Crystal  Method  Remark  Effective work function of the metal on the dielectric [eV]
crystalline Nb₃W/a-ZrO₂  ML-r2SCAN meta-GGA  a learned potential made the glass; this method failed a lab check  3.72